{"compound": "Ac3GeS2", "space_group": "No. 139", "method": "ML-r²SCAN+rVV10", "least unscreened plasma energy over polarisations [eV]": 3.27}
{"compound": "ScAg2Au6", "space_group": "No. 12", "method": "ML-r2SCAN meta-GGA", "least unscreened plasma energy over polarisations [eV]": 4.67}
{"compound": "Sr2Ca2Lu4Sc3S12", "space_group": "P-3m1", "method": "ML-r2SCAN meta-GGA", "least unscreened plasma energy over polarisations [eV]": 1.36}
{"compound": "Li2PtAl2", "space_group": "No. 164", "method": "ML-r2SCAN meta-GGA", "least unscreened plasma energy over polarisations [eV]": 5.07}
{"compound": "Au6Ni5", "space_group": "No. 71", "method": "ML-r2SCAN meta-GGA", "least unscreened plasma energy over polarisations [eV]": 4.08}
{"compound": "Y2MnBa16", "space_group": "No. 160", "method": "ML-r2SCAN meta-GGA", "least unscreened plasma energy over polarisations [eV]": 1.17}
{"compound": "Sc2CuSn", "space_group": "No. 123", "method": "ML-r2SCAN meta-GGA", "least unscreened plasma energy over polarisations [eV]": 3.29}
{"compound": "Fe3Ni4Bi8As4Rh2", "space_group": "No. 63", "method": "ML-r²SCAN+rVV10", "least unscreened plasma energy over polarisations [eV]": 1.85}
{"compound": "Sc5Ir4Ga", "space_group": "No. 123", "method": "ML-r2SCAN meta-GGA", "least unscreened plasma energy over polarisations [eV]": 3.21}
{"compound": "YScZn3", "space_group": "C2/m", "method": "ML-r2SCAN meta-GGA", "least unscreened plasma energy over polarisations [eV]": 2.01}
{"compound": "LaZnCu2", "space_group": "No. 160", "method": "ML-r2SCAN meta-GGA", "least unscreened plasma energy over polarisations [eV]": 3.47}
{"compound": "Y8Mg8Ni6H", "space_group": "P-3", "method": "ML-r2SCAN meta-GGA", "least unscreened plasma energy over polarisations [eV]": 2.32}
{"compound": "Ta4BeCo6Ru4Au3", "space_group": "No. 166", "method": "ML-r2SCAN meta-GGA", "least unscreened plasma energy over polarisations [eV]": 2.11}
{"compound": "IrPtSb5", "space_group": "No. 123", "method": "ML-r2SCAN meta-GGA", "least unscreened plasma energy over polarisations [eV]": 3.78}
{"compound": "LaMnCo6", "space_group": "No. 123", "method": "ML-r2SCAN meta-GGA", "least unscreened plasma energy over polarisations [eV]": 2.93}
{"compound": "Ba2Zn3GaFe18Pt6", "space_group": "No. 111", "method": "ML-r2SCAN meta-GGA", "least unscreened plasma energy over polarisations [eV]": 2.47}
{"compound": "Pt3Te2", "space_group": "No. 11", "method": "ML-r2SCAN meta-GGA", "least unscreened plasma energy over polarisations [eV]": 3.22}
{"compound": "Cr2NiRh2", "space_group": "No. 12", "method": "ML-r2SCAN meta-GGA", "least unscreened plasma energy over polarisations [eV]": 2.54}
{"compound": "Sr2Ca2Sn3Pb3", "space_group": "P422", "method": "ML-r2SCAN meta-GGA", "least unscreened plasma energy over polarisations [eV]": 1.94}
{"compound": "Zn3PtSn4", "space_group": "No. 109", "method": "ML-r2SCAN meta-GGA", "least unscreened plasma energy over polarisations [eV]": 4.52}
{"compound": "Ta2Cr3Pt", "space_group": "No. 194", "method": "ML-r2SCAN meta-GGA", "least unscreened plasma energy over polarisations [eV]": 2.18}
{"compound": "CrCu2Al9", "space_group": "No. 123", "method": "ML-r2SCAN meta-GGA", "least unscreened plasma energy over polarisations [eV]": 4.30}
{"compound": "Nb12Sb3Tm", "space_group": "No. 47", "method": "ML-r2SCAN meta-GGA", "least unscreened plasma energy over polarisations [eV]": 2.35}
{"compound": "Sr2CaLaIr", "space_group": "No. 123", "method": "ML-r2SCAN meta-GGA", "least unscreened plasma energy over polarisations [eV]": 2.62}